{"formula": "LiMg3NiO5", "sg": "Cm", "xc": "ML-r²SCAN+U", "bulk modulus B0 [GPa]": 157}
{"formula": "Mn2MoB6", "sg": "Cmcm", "xc": "ML-r²SCAN", "bulk modulus B0 [GPa]": 267}
{"formula": "Sr6SiP5", "sg": "C2/c", "xc": "ML-r²SCAN+rVV10", "bulk modulus B0 [GPa]": 46.6}
{"formula": "ScTi12N15", "sg": "P4/m", "xc": "ML-r²SCAN", "bulk modulus B0 [GPa]": 271}
{"formula": "SbAs3Se6", "sg": "P-1", "xc": "ML-r²SCAN", "bulk modulus B0 [GPa]": 11.9}
{"formula": "Cs2MoO2S2", "sg": "C222_1", "xc": "ML-r²SCAN+rVV10", "bulk modulus B0 [GPa]": 18.3}
{"formula": "Mn3CoCu3Te", "sg": "C2/m", "xc": "ML-r²SCAN", "bulk modulus B0 [GPa]": 91}
{"formula": "Zr5Ni3", "sg": "R-3m", "xc": "ML-r²SCAN+rVV10", "bulk modulus B0 [GPa]": 126}
{"formula": "RbNiIr2", "sg": "P4/mmm", "xc": "ML-r²SCAN", "bulk modulus B0 [GPa]": 68}
{"formula": "LaRhPtSi2", "sg": "P4/nmm", "xc": "ML-r²SCAN", "bulk modulus B0 [GPa]": 155}
{"formula": "NaCu2ScF8", "sg": "P4/mcc", "xc": "ML-r²SCAN+U", "bulk modulus B0 [GPa]": 80}
{"formula": "RbNpMoO6", "sg": "C2/m", "xc": "ML-r²SCAN", "bulk modulus B0 [GPa]": 47.2}
{"formula": "InGaSe3S2", "sg": "Cc", "xc": "ML-r²SCAN", "bulk modulus B0 [GPa]": 19.3}
{"formula": "Ti2AuIn", "sg": "Pmmn", "xc": "ML-r²SCAN", "bulk modulus B0 [GPa]": 119}
{"formula": "Hf6TeMo11O48", "sg": "Cm", "xc": "ML-r²SCAN+rVV10", "bulk modulus B0 [GPa]": 42.4}
{"formula": "Ni3GeSe2S2", "sg": "Cmm2", "xc": "ML-r²SCAN", "bulk modulus B0 [GPa]": 72}
{"formula": "MgSrCa2Se4", "sg": "P2/m", "xc": "ML-r²SCAN+rVV10", "bulk modulus B0 [GPa]": 54}
{"formula": "Zn8CuH4", "sg": "I4/mmm", "xc": "ML-r²SCAN", "bulk modulus B0 [GPa]": 84}
{"formula": "BaCd2Sb2", "sg": "Pnma", "xc": "ML-r²SCAN", "bulk modulus B0 [GPa]": 38.5}
{"formula": "Li4Ta2S11", "sg": "P-3c1", "xc": "ML-r²SCAN+rVV10", "bulk modulus B0 [GPa]": 28.2}
{"formula": "AgInZnGeTe4", "sg": "I-4", "xc": "ML-r²SCAN", "bulk modulus B0 [GPa]": 40.0}
{"formula": "TiRuO4", "sg": "I4_1/a", "xc": "ML-r²SCAN+U+rVV10", "bulk modulus B0 [GPa]": 243}
{"formula": "Y6PtTe3S2", "sg": "C2/m", "xc": "ML-r²SCAN+rVV10", "bulk modulus B0 [GPa]": 74}
{"formula": "MnGe2S", "sg": "P-3m1", "xc": "ML-r²SCAN+rVV10", "bulk modulus B0 [GPa]": 49.0}